| formula | theory | remark | formation energy [eV/atom] |
|---|---|---|---|
| amorphous Si₀.₉₈Ca₀.₀₂O₀.₆₃N₀.₉ | ML-r2SCAN+rVV10 | a learned potential made the glass | -1.74 |
| amorphous Nb50Al24Cu15Hf11 oxide | ML-r2SCAN+rVV10 | a learned potential made the glass | -2.87 |
| amorphous B₀.₅₃H₀.₂₁N₀.₁₄Si₀.₁₂ (2.345 g/cc) | ML-r2SCAN+rVV10 | a learned potential made the glass | -0.10 |
| amorphous Zr₀.₅₉Ti₀.₄₁O₂ | ML-r2SCAN+rVV10 | a learned potential made the glass | -3.52 |
| amorphous Se₅₆Hf₂₂Ge₁₅Sn₇ | ML-r2SCAN+rVV10 | a learned potential made the glass | -0.86 |
| amorphous Al₂O₃-HfO₂-Ta₂O₅ (38.1 mol% Al₂O₃ and 11.2 mol% Ta₂O₅, balance HfO₂) | ML-r2SCAN+rVV10 | a learned potential made the glass | -3.37 |
| amorphous Si₀.₆₁Nb₀.₃₉O₀.₈₈N₀.₈₈ | ML-r2SCAN+rVV10 | a learned potential made the glass | -1.92 |
| amorphous Si₅₈P₄₂ | ML-r2SCAN | a learned potential made the glass | -0.01 |
| amorphous Ti48W30Zr22 | ML-r2SCAN | a learned potential made the glass | 0.20 |
| amorphous In₂O₃-MgO-WO₃-SnO₂ (23.8 mol% MgO, 23.8 mol% WO₃ and 19.9 mol% SnO₂, balance In₂O₃) | ML-r2SCAN+rVV10 | a learned potential made the glass | -2.06 |
| amorphous Hf74La21Al5 oxide | ML-r2SCAN+rVV10 | a learned potential made the glass | -3.74 |
| amorphous Al₂O₃-HfO₂-TiO₂ (30.7 mol% Al₂O₃ and 27.5 mol% TiO₂, balance HfO₂) | ML-r2SCAN+rVV10 | a learned potential made the glass | -3.42 |
| amorphous Nb₂O₅-B₂O₃ (29 mol% B₂O₃, balance Nb₂O₅) | ML-r2SCAN+rVV10 | a learned potential made the glass | -2.74 |
| amorphous Co67Ca17Cu16 | ML-r2SCAN | a learned potential made the glass | 0.15 |
| amorphous Cu₆₆N₃₄ | ML-r2SCAN | a learned potential made the glass | 0.47 |
| amorphous Zn₄₄Se₃₄Si₂₂ | ML-r2SCAN+rVV10 | a learned potential made the glass | -0.37 |